# Learned estimates of DFT results for known or invented materials (not calculations)

ML-r²SCAN+rVV10 run on Ag2InGaTe2S2 [C2], neutral Ag vacancy, Ag-rich finished: formation energy = 0.5 eV
ML-DFT (r2SCAN) run on YScB₁₂ [P4/mmm, #123] finished: predicted band gap = 0.0 eV
ML-r²SCAN+rVV10 run on CsSrSbCl6 [P312] finished: mean electron effective mass = 1.7 m_e
ML-DFT (r2SCAN) run on Hf₂TiAl₃B₃O₁₅ [C2/c, #15] finished: mean electron effective mass = 7 m_e
ML-r²SCAN+rVV10 run on a-InC (atomic ratio In:C = 6:94, mass density 3.450 g cm⁻³) (remark: a learned potential made the glass) finished: formation energy = 0.6 eV/atom
ML-r²SCAN+rVV10 run on a-Ca–Nb–Lu–O (25.7 at.% Ca, 9.1 at.% Nb, 6.6 at.% Lu and 58.5 at.% O) (remark: a learned potential made the glass) finished: formation energy = -3.2 eV/atom
ML-r²SCAN with HSE06 band edges run on CuAl/Si (001) stack, with interfacial Ag (remark: this method failed a lab check) finished: electron barrier = 0.5 eV
ML-r²SCAN+rVV10 run on amorphous Ta76Fe24 oxide (remark: a learned potential made the glass) finished: formation energy = -2.9 eV/atom
ML-DFT (r2SCAN) run on La₄Sb₂O₉ [Pbam, #55] finished: bulk modulus = 71 GPa
ML-r²SCAN+rVV10 with HSE06 band edges run on RbO (011) [Immm] on Ba₂BiSbO₆ (112̄0) [R3̄] finished: valence offset (film less substrate) = 1.3 eV
ML-r²SCAN+rVV10 run on amorphous Al63Se37 oxide (remark: a learned potential made the glass) finished: formation energy = -2.3 eV/atom
ML-r²SCAN+rVV10 run on antimony(III,V) oxide [P1̄, #2] (remark: without LO-TO splitting) finished: highest zone-center phonon frequency = 791 cm-1